Machine-learning estimates, not calculations

With surrogate r2SCAN+rVV10, we obtain for Co(0001) in contact with cubic perovskite-type KMgF₃(110) (remark: this method failed a lab check: a work of adhesion's change between two substrates) a work of separation W_sep of 0.52 J m-2.
Calculations on Immm V3B4(001) on P212121 As2O5(100) with surrogate r2SCAN+rVV10 (remark: this method failed a lab check: work of separation) yield a work of separation W_sep of 3.77 J m-2.
Calculations on Fm-3m ScAs(100) on P4/nmm ThOS(001) with surrogate r2SCAN+rVV10 (remark: this method failed a lab check: work of separation) yield a work of separation W_sep of 1.43 J m-2.
With surrogate r2SCAN+rVV10, we obtain for Cmce CoGe2(201) on F-43m GaN(110) (remark: this method failed a lab check: work of separation) a work of separation W_sep of 1.68 J m-2.
With surrogate r2SCAN+rVV10, we obtain for Im-3m Ir3Ge7(100) on Pm-3m SrTiO3(100) (remark: this method failed a lab check: work of separation) a work of separation W_sep of 0.98 J m-2.
Calculations on Sr(111) in contact with B-type pentoxide-type Ta₂O₅(100) with surrogate r2SCAN+rVV10 (remark: this method failed a lab check: a work of adhesion's change between two substrates) yield a work of separation W_sep of 1.35 J m-2.
With surrogate r2SCAN+rVV10, we obtain for LiRhO₂(101̄4) (R3̄m) on Ge₂ON₂(100) (Cmc2₁) a work of separation W_sep of 1.7 J m-2.
Calculations on TaIr₃(100) (Pm3̄m) on Ni₃N(0001) (P6₃22) with surrogate r2SCAN+rVV10 yield a work of separation W_sep of 5.52 J m-2.
With surrogate r2SCAN+rVV10, we obtain for F-43m AlP(110) on Fd-3m ZnAl2O4(100) a work of separation W_sep of 3.3 J m-2.
Calculations on P63/mmc Hf(0001) on I-42d AgAlTe2(103) with surrogate r2SCAN+rVV10 (remark: this method failed a lab check: work of separation) yield a work of separation W_sep of 2.26 J m-2.
With surrogate r2SCAN+rVV10, we obtain for Pmmn Cu3Al(100) on Pm-3m VTc(110) a work of separation W_sep of 4.01 J m-2.
Calculations on I4/mmm Pt2Si(101) on Pnma Pt3Ge2(100) with surrogate r2SCAN+rVV10 yield a work of separation W_sep of 3.17 J m-2.
Calculations on Fe₃Si(110) (Fm3̄m) on Au₂O₃(110) (Fdd2) with surrogate r2SCAN+rVV10 (remark: this method failed a lab check: work of separation) yield a work of separation W_sep of 4.9 J m-2.
Calculations on Pd₄S(100) (P4̄2₁c) on Pt₂Si(112) (I4/mmm) with surrogate r2SCAN+rVV10 yield a work of separation W_sep of 3.4 J m-2.
With surrogate r2SCAN+rVV10, we obtain for MnBi(101̄0) (P6₃/mmc) on W(100) (Pm3̄n) a work of separation W_sep of 2.9 J m-2.
With surrogate r2SCAN+rVV10, we obtain for LaRu₂(100) (Fd3̄m) on CoGe(001) (C2/m) a work of separation W_sep of 3.83 J m-2.
Calculations on Bi₂Ru₂O₇(111) (Fd3̄m) on Ga₂S₃(010) (Cc) with surrogate r2SCAN+rVV10 (remark: this method failed a lab check: work of separation) yield a work of separation W_sep of 0.87 J m-2.
Calculations on MnAs(101̄0) (P6₃/mmc) on LaS(100) (Fm3̄m) with surrogate r2SCAN+rVV10 yield a work of separation W_sep of 1.18 J m-2.
Calculations on Ag₂F(101̄0) (P3̄m1) on Zr₃Al₃C₅(0001) (P6₃/mmc) with surrogate r2SCAN+rVV10 yield a work of separation W_sep of 3.29 J m-2.
Calculations on Y₆WO₁₂(101̄1) (R3̄) on RbSmS₂(0001) (R3̄m) with surrogate r2SCAN+rVV10 yield a work of separation W_sep of 0.43 J m-2.
Calculations on Pm-3m ThRh3(110) on P63/mmc AgCoO2(10-10) with surrogate r2SCAN+rVV10 (remark: this method failed a lab check: work of separation) yield a work of separation W_sep of 2.56 J m-2.
With surrogate r2SCAN+rVV10, we obtain for Si₂N₂O(100) (Cmc2₁) on Al₂O₃(0001) (R3̄c) a work of separation W_sep of 1.2 J m-2.
Calculations on Sn(101) (I4₁/amd) on BaAu₂P₄(011) (Fddd) with surrogate r2SCAN+rVV10 (remark: this method failed a lab check: work of separation) yield a work of separation W_sep of 1.01 J m-2.
With surrogate r2SCAN+rVV10, we obtain for GaSb(111)A (F4̄3m) on MgAl₂C₂(0001) (P3̄m1) a work of separation W_sep of 0.84 J m-2.